Task: estimate the ML-r²SCAN and HSE06 result for SmBO3 (C2/c).
Answer: high-frequency dielectric constant 3.35

Q: What does ML-HSE06 + SOC give for the Al0.625Ga0.375As0.125P0.875/In0.1875Al0.75Ga0.0625As heterojunction on a (001) AlP substrate (remark: this method failed a lab check)?
A: The valence band offset of the first layer with respect to the second layer is -0.60 eV.

Q: What does an ML model of a dielectric-dependent hybrid + SOC give for the LaAl0.75Sc0.25O3/LaScO3 heterojunction on a (001) KNbO3 substrate (remark: this method failed a lab check)?
A: The conduction band offset of the second layer with respect to the first layer is 0.26 eV.

Task: estimate the ML-HSE06 + SOC result for the In0.25Ga0.75As/Al0.0625Ga0.9375P heterojunction on a (001) In0.375Al0.625P substrate (remark: this method failed a lab check).
Answer: conduction band offset of the second layer with respect to the first layer 0.25 eV

Task: estimate the ML-r²SCAN+rVV10 result for amorphous B90Sr10 oxide (remark: a learned potential made the glass).
Answer: mass density (ρ) 2.37 g cm⁻³

Q: What does ML-r²SCAN+rVV10 give for amorphous As20Ag17Te31S32 (remark: a learned potential made the glass)?
A: The modulus of elasticity is 26.4 GPa.

Q: What does ML-DFT-r2SCAN give for the (30-1) surface of Lu3C2 (C2/m, #12)?
A: The work function Φ is 3.21 eV.

Task: estimate the ML-HSE06 + SOC result for the CdS0.8125Se0.1875/In0.25Al0.75As0.8125Sb0.1875 heterojunction on a (001) InP substrate (remark: this method failed a lab check).
Answer: conduction band offset of the second layer with respect to the first layer 0.96 eV

Task: estimate the ML-DFT-r2SCAN result for Ga3FSb2Se (Cm, #8).
Answer: electronic dielectric permittivity ε_el (r2SCAN meta-GGA) 10.0

Task: estimate the ML-DFT-HSE06 result for Fr2UBr2Cl4 (C2/m, #12).
Answer: estimated E_g 3.32 eV

Q: What does ML-DFT-r2SCAN give for the (001) surface of Cu2BeSiS2Se2 (C2, #5)?
A: The surface energy is 0.51 J m⁻².

Q: What does ML-DFT-r2SCAN give for the (0001) surface of Sr2Ir3O8 (R-3m, #166)?
A: The work function Φ is 1.96 eV.